Approximate values from a learned model for materials that may not exist (not calculations).

[ML-HSE06] Eu2PdH4 (Pnma): optical dielectric constant = 7.14
[ML-optB86b-vdW] CaLa2Th14Cd7Ir16 (Cmcm): predicted band gap E_g = 0.00 eV